Surrogate-model predictions

We ran ML-predicted r2SCAN+rVV10 on Cmcm SnSe(111) on R-3 BaSnF6(01-12) and found that its W_sep is 0.3 J m-2.
When Fm-3m Co(100) on Pm-3m LaMg(100) is calculated with ML-predicted r2SCAN+rVV10, the W_sep is 3.1 J m-2.
When a film of cubic Mo3Si (100) on W (110) [Im-3m] is calculated with ML-predicted r2SCAN+rVV10, the W_sep is 4.9 J m-2.
We ran ML-predicted r2SCAN+rVV10 on Pnma Ca2Ge(011) on R-3m RbTmO2(10-14) and found that its W_sep is 1 J m-2.
When an AgMg (110)/YVO4 (110) (zircon structure) stack is calculated with ML-predicted r2SCAN+rVV10 (remark: this method failed a lab check: a work of adhesion's change between two substrates), the W_sep is 0.8 J m-2.
We ran ML-predicted r2SCAN+rVV10 on a film of orthorhombic CuSe2 (010) on cubic Al (100) and found that its W_sep is 1.6 J m-2.
We ran ML-predicted r2SCAN+rVV10 on a film of cubic Ir (111) on orthorhombic BaCl2 (100) (remark: this method failed a lab check: work of separation) and found that its W_sep is 0.7 J m-2.
We ran ML-predicted r2SCAN+rVV10 on Pnma Cr3C(001) on Pm-3m ErMg(110) and found that its W_sep is 3.6 J m-2.